| Compound | Symmetry | Theory | Hole effective mass m$_{p}$* [m_e] |
|---|---|---|---|
| RbLiZnPo$_{2}$ | No. 119 | ML-r²SCAN+rVV10 | 0.62 |
| PbIn$_{2}$I$_{2}$Br$_{2}$ | No. 12 | ML-r²SCAN+rVV10 | 0.58 |
| CsLi2BaCl5 | P4/mmm | ML-r²SCAN+rVV10 | 2.19 |
| SrNbO$_{2}$N | No. 108 | ML-DFT (r2SCAN) | 0.74 |